Estimates, from a fitted model

Columns: ML-estimated transverse sound speed [km/s]; ML-estimated volume per atom [Å³]; ML-estimated elastic modulus [GPa]; ML-estimated formation enthalpy per atom [eV/atom]
CdSnTe$_{3}$ = 1.45, 33, 33.6, -0.32
Zr1.12Sb0.9Pd0.735Rh0.245 = 2.36, 19.7, 137, -0.9
Li2AgAs = 2.47, 16.0, 79, -0.54
LiGa$_{3}$Te$_{2}$P$_{2}$ = 2.44, 24, 71, -0.58
ZrGaDy = 2.65, 23, 120, -0.55
Cr$_{0.8}$Ga$_{0.2}$ [Im$\bar{3}$m] = 3.49, 12.5, 219, -0.06
Cu$_{0.48}$Ag$_{0.52}$InTe$_{2}$ = 1.67, 31, 44.7, -0.31
Cu$_{3}$BPN$_{2}$ = 2.78, 12.1, 101, -0.18
Cs$_{2}$AgF$_{3}$ = 1.36, 24, 25.1, -2.3
MoC = 5.1, 10.3, 546, -0.19
Sm$_{2}$SnO$_{5}$ [P2$_{1}$/c] = 3.00, 14.2, 171, -3.2
LuCo$_{0.03}$Ni$_{0.97}$Sb [F$\bar{4}$3m] = 2.57, 20, 151, -0.9
K$_{4}$ZnH$_{6}$ = 2.48, 18.5, 28.3, -0.30
HfH$_{2}$Ni$_{2}$O$_{5}$ = 3.28, 9.2, 174, -1.9
Y$_{2}$Te$_{3}$ = 2.05, 34, 55, -1.6
Ba3Si2O7 = 2.64, 16.2, 87, -3.4